ML estimates for real and hypothetical materials.

ML-r2SCAN with HSE06's shift predicts that non-crystalline Al0.38Y0.32Ta0.3O1.8 (remark: a learned potential made the glass; this method failed a lab check) has an estimated Tauc gap of 5.10 eV.